compound & symmetry & system & functional & result \\
\hline
rhombohedral Nb₅Cr₄O₁₈ & No. 166 & - & ML-r2SCAN+U & vibrational Helmholtz free energy at 298 K 51 meV per atom \\
Tl4AlF7 & C2/m & (001) surface & ML-r2SCAN+rVV10 & predicted surface bandgap Eg 3.61 eV \\
trigonal GdAs & No. 162 & - & ML-r2SCAN & C_abs/V of a small sphere in water (700–1350 nm) 4.07 μm²/μm³ \\
(110) tetragonal TiSnRuO₆ surface & No. 102 & - & ML-r2SCAN+U & predicted surface bandgap Eg 0.47 eV \\
orthorhombic Ga₃CdY₄ & No. 44 & - & ML-r2SCAN & optical reflectivity R at 550 nm 44.4 % \\
Ca2SbSe & Pmmn & - & ML-r2SCAN+rVV10 & ωp,max 4.82 eV \\
orthorhombic AuAgTl₂Cl₆ & No. 69 & - & ML-HSE06 & predicted Eg^dir (with SOC) 1.29 eV \\
tetragonal Fe₄Nb₃Hf₉As₈C₄ & No. 123 & - & ML-r2SCAN & D_calc 10.5 g/cm^3 \\
orthorhombic Sn₂AlGaCa₃ & No. 44 & - & ML-r2SCAN & absorptive part ε2 of the interband dielectric function averaged from 800 to 2500 nm 8.5 \\
Cr17Ba12 & I-43m & - & ML-r2SCAN & DOS(EF) 0.572 per eV per atom \\
orthorhombic UK₂As₂O₉ & No. 59 & - & ML-r2SCAN & ΔE to next CB 0.00 eV \\
tetragonal Au₄Fe₅Sb & No. 123 & - & ML-r2SCAN & heat of formation with spin-orbit effects included 0.07 eV/atom \\
orthorhombic C₆H₆GaO₄ & No. 64 & - & ML-r2SCAN+rVV10 & stiffness coefficient c66 8.6 GPa \\
rhombohedral In₂Mg₂S₅ & No. 160 & - & ML-r2SCAN+rVV10 shifted to the HSE06 gap & E_onset (direct absorption, α = 10/μm) 3.42 eV \\
tetragonal Be₄K₉H₁₇ & No. 140 & - & ML-r2SCAN & effective hole mass along the crystallographic c axis 2.89 m_0 \\
triclinic V₄FeLi₃O₁₂ & No. 1 & - & ML-r2SCAN+U and HSE06 & integrated intensity of the strongest infrared absorption band 3363 km/mol \\